These calculated values have been blurred a little, so none is exact

approximate HSE run on diamond cubic silicon, Al_Si–As_Si center finished: pairing energy for Fermi energy at mid-gap (positive = bound) = 0.93 eV
approximate HSE run on sinoite (disilicon dinitride oxide), v_Si–H_i center (remark: the host may rearrange around v_Si–H_i(-1); the host may rearrange around v_Si(-2); v_Si can rearrange into a lower defect) finished: pairing energy for v_Si′′ + H_i^{•} -> (v_Si–H_i)′ (positive = bound) = 2.95 eV
approximate HSE run on m-hafnia, Ba_Hf–Sc_Hf center (remark: the host may rearrange around Ba_Hf–Sc_Hf(-1); the host may rearrange around Ba_Hf(0)) finished: pairing energy for Ba_Hf^{×} + Sc_Hf′ -> (Ba_Hf–Sc_Hf)′ (positive = bound) = 0.86 eV
approximate HSE run on wurtzite ZnO (P63mc), Cl on O's site next to F on O's site finished: pairing energy for neutral pair from neutral constituents (positive = bound) = -0.64 eV
approximate r²SCAN run on bixbyite scandia, diffusion of interstitial tungsten, q = +2, unpaired electrons: 2 finished: migration barrier in all three dimensions = 2.9 eV
approximate HSE run on sphalerite zinc(II) selenide, In_Zn–v_Se center finished: pairing energy for In_Zn^{•} + v_Se^{×} -> (In_Zn–v_Se)^{•} (positive = bound) = 1.32 eV
approximate HSE run on IGZO (P2/m), Li_Zn–v_Ga center, ordered arrangement of the alloy atoms (remark: the host may rearrange around Li_Zn–v_Ga(+2); the host may rearrange around Li_Zn–v_Ga(+1); Li_Zn–v_Ga can rearrange into a lower defect) finished: (+/2+) charge transition level above the VBM = 0.65 eV
approximate HSE run on HZO (Pc), Al_Hf–Al_Hf center, ordered arrangement of the alloy atoms (remark: the host may rearrange around Al_Hf–Al_Hf(0)) finished: (2-/0) charge transition level above the VBM = 2.4 eV
approximate HSE run on bixbyite indium(III) oxide, F_O–Zr_In center finished: pairing energy for neutral pair from neutral constituents (positive = bound) = -0.44 eV
approximate HSE run on α-quartz silicon dioxide, Ge_Si–S_O center (remark: the host may rearrange around Ge_Si–S_O(-2)) finished: (2-/-) charge transition level above the VBM = 7.1 eV
approximate HSE run on zincblende gallium(III) arsenide (F-43m), Be_Ga–Cu_Ga center finished: pairing energy for Fermi energy at mid-gap (positive = bound) = -0.6 eV
approximate HSE run on 2H-tungsten diselenide (P63/mmc), P_Se finished: (-/0) charge transition level above the VBM = 0.01 eV
approximate HSE run on α-aluminum oxide (R-3c), Ca_Al–Ca_Al center finished: pairing energy for Ca_Al′ + Ca_Al′ -> (Ca_Al–Ca_Al)′′ (positive = bound) = -0.33 eV
approximate HSE run on β-Ga2O3 (C2/m), Zn on Ga's site next to a vacancy of Ga (remark: Zn_Ga–v_Ga can rearrange into a lower defect; v_Ga can rearrange into a lower defect) finished: pairing energy for neutral pair from neutral constituents (positive = bound) = 0.71 eV
approximate HSE run on wurtzite aluminum nitride, Sc_Al–H_i center finished: (-/+) charge transition level below the CBM = 2.2 eV
approximate HSE run on monoclinic zirconium dioxide (P21/c), Hf_Zr–Hf_Zr center finished: pairing energy for Fermi energy at mid-gap (positive = bound) = -0.18 eV
approximate HSE run on tetragonal stannous oxide, N_O–Y_Sn center (remark: N_O–Y_Sn(0) has rearranged away from the named sites) finished: pairing energy for Fermi energy at the conduction band edge (positive = bound) = 0.22 eV
approximate HSE run on cubic yttria, Ca_Y–Hf_Y center finished: (-/0) charge transition level above the VBM = 4.89 eV
approximate HSE run on zircon-type ZrSiO4, diffusion of interstitial calcium, q = +2 finished: energy barrier for migration along [0 0 1] = 0.48 eV
approximate HSE run on β-silicon nitride, v_N finished: (+/3+) charge transition level above the VBM = 0.11 eV
approximate HSE run on alpha-germanium, v_Ge–O_i center finished: pairing energy for neutral pair from neutral constituents (positive = bound) = 1.36 eV
approximate HSE run on h-boron nitride (P63/mmc), Si_B–Si_B center finished: pairing energy for Si_B^{×} + Si_B^{×} -> (Si_B–Si_B)^{×} (positive = bound) = 1.18 eV
approximate HSE run on wurtzite GaN (P63mc), Sn on Ga's site next to interstitial N finished: (+/2+) charge transition level above the VBM = 1.12 eV
approximate r²SCAN run on fcc nickel, vacancy-mediated zirconium diffusion on the nickel sublattice finished: migration barrier in all three dimensions = 1.04 eV